Estimates, from a fitted model

Columns: ML-estimated static relative permittivity; ML-estimated Debye temperature [K]; ML-estimated volume modulus [gigapascals]; ML-estimated elastic modulus [gigapascals]
KB3H4O7, 5.1 398 26.6 40.7
NbO₆TiYb, 27.2 487 164 201
Fe4Ni2MoO10, 17.0 487 172 162
Ag₂MoSe₄, 8.3 147 18.6 26.3
KTe2I5, 12.5 107 12.7 15.8
Ni₃O₆W, 13.1 478 180 204
BiO₃Tb, 29.3 288 91 113
CaLi₂O₁₂V₄, 8.9 422 49.5 71
CaSm2PdO5, 20.5 400 141 172
Ga₄O₇Sn, 12.5 367 81 90
AgEuH₂LaO₂, 16.4 280 63 86
MnNd₂O₆Sr, 20.8 411 143 172
Ca₆Li₂O₇, 11.9 630 104 164
NbO₆SnYb, 20.4 466 169 204
NiO₉P₂Sr₃, 10.0 478 106 130
Ti₀.₂₅Zr₀.₂₃Nb₀.₀₂Hf₀.₂₅Sn₀.₂₅O₂, 28.0 487 182 203
B₂Cl₂Ho₂O₅, 8.3 358 87 99
RbZn2TbBr2O3, 7.8 216 32.8 44.1
CsEu9Fe3AgO19, 18.4 337 130 129
AgBaO₄V (#63), 12.6 263 63 58
AgCl0.95Br0.05, 10.8 157 43.1 20.7
LaO₆SbSr₂, 17.8 417 127 151
La₂H₆C₅O₁₁ (#14), 6.9 353 40.6 48.0
EuLaO₃, 23.8 359 127 150
Ge₃Hf₂O₃₀Sr₅V₆, 12.2 392 82 102
Ba₁.₉₇Sr₀.₀₃TbNbCe₀.₀₁₈O₆.₀₃₆, 41.2 420 143 194
CdF₈Y₂, 9.5 377 92 102
S₀.₉₉O₀.₀₁, 5.5 181 9.1 15.2
Ba₂O₆TeZn, 16.4 382 134 149
Co₂Ge₂MgO₇, 9.5 551 160 184
CrO₆Sc₃, 14.0 668 196 239
Cs₂CuO₄Ti (#225), 9.5 244 47.8 52